Estimates, from a fitted model

ML-estimated band gap [eV]:
Sr6SO5 [C2/m]: 4.34
cesium tin palladium bromide CsSn₀.₄₄Pd₀.₅₆Br₃: 1.43
Sr₂GaSbO₆: 4.03
Ba₂TlSbS₅: 2.22
aluminum indium arsenide Al₀.₉₈In₀.₀₂As: 2.23
Ba0.92Sr0.08Ho2NiO5: 2.41
Ga₃AsSe₃: 1.82
strontium calcium fluoride Sr₀.₀₅Ca₀.₉₅F₂: 11.21
Ag₂HgGeTe₄: 0.39
Na₄MnZr₂Te₂O₁₄: 2.31
Ti0.9V0.1O2: 2.80
Ge0.93Co2.07TeO6: 3.19
CsSmSiSe₄ [P2₁2₁2₁]: 2.63
Mo₀.₈V₀.₂Se₁.₇Te₀.₃₂: 0.86
AgP₁₄.₂₅As₀.₇₅: 1.39
PbTe₀.₁₆₅Au₀.₃₈₅Se₀.₃₅S₀.₁: 0.37